{"formula": "non-crystalline Hf–B–Sn–Ti–O–N (22.9 at.% Hf, 7 at.% B, 5.4 at.% Sn, 3.5 at.% Ti, 35.5 at.% O and 25.7 at.% N)", "xc": "ML-r2SCAN+rVV10", "remark": "a learned potential made the glass", "formation energy [eV/atom]": -2.42}
{"formula": "non-crystalline B–Si–O (31.2 at.% B, 7.3 at.% Si and 61.5 at.% O)", "xc": "ML-r2SCAN+rVV10", "remark": "a learned potential made the glass", "Young's modulus [GPa]": 31.6}
{"formula": "orthorhombic Cu₅HfO₄ (copper hafnium oxide)", "sg": "#58", "case": "(110) facet, from the bulk band edges", "xc": "ML-r²SCAN", "ionization energy [eV]": 4.92}
{"formula": "rhombohedral Cd₂MnGeO₆", "sg": "#146", "xc": "ML-r2SCAN+U", "bulk modulus [GPa]": 178}
{"formula": "cubic IrAsS (100)", "sg": "#198", "case": "from the bulk band edges", "xc": "ML-r²SCAN", "ionization energy [eV]": 5.91}
{"formula": "cubic yttrium nitride (100) covered by tetragonal magnesium fluoride (110)", "xc": "ML-r2SCAN+rVV10 with HSE06 band edges", "valence offset (film less substrate) [eV]": -6.71}
{"formula": "PtSn₂/aluminum nitride (0001̄)", "xc": "ML-r²SCAN", "interface energy [J/m²]": 1.93}
{"formula": "monoclinic Li₂SrSnBr₆ (lithium strontium tin bromide)", "sg": "#15", "xc": "ML-r2SCAN+rVV10", "mean electron effective mass [m_e]": 1.17}
{"formula": "monoclinic Sr₂CdO₃ (strontium cadmium oxide)", "sg": "#15", "xc": "ML-r2SCAN+U", "hole mass [m_e]": 2.60}
{"formula": "orthorhombic GaSbS₄", "sg": "#16", "xc": "ML-r2SCAN and r2SCAN+rVV10", "static dielectric constant": 8.5}
{"formula": "monoclinic Cu₂CSe₃ (310)", "sg": "#5", "xc": "an ML model of the study of adsorption in HSE06 (starting from r2SCAN's structures)", "adsorption energy of H by HSE06 [eV]": -0.19}
{"formula": "tetragonal NaAlGa₂Sb₄ (sodium aluminum gallium antimonide)", "sg": "#100", "case": "(101) facet", "xc": "ML-r2SCAN+rVV10", "ionization energy [eV]": 4.30}
{"formula": "orthorhombic FeAl₃Si₂(100) on top of orthorhombic calcium zirconate (010), fit 2", "xc": "ML-r2SCAN+rVV10 with HSE06 band edges", "remark": "this method failed a lab check", "electron barrier [eV]": 1.31}
{"formula": "monoclinic Sr₂Bi₂O₅ (strontium bismuth oxide)", "sg": "#11", "case": "O-site N", "xc": "ML-HSE", "remark": "further charges may be stable", "transition level above valence band (+1/0) [eV]": 0.80}
{"formula": "trigonal Ca₇CuNi₁₂O₃₂ (calcium copper nickel oxide)", "sg": "#164", "xc": "ML-r2SCAN+U", "estimated band gap [eV]": 0.52}
{"formula": "orthorhombic AgCrSnS₃ (silver chromium tin sulfide)", "sg": "#63", "xc": "ML-r²SCAN", "shear modulus [GPa]": 24.5}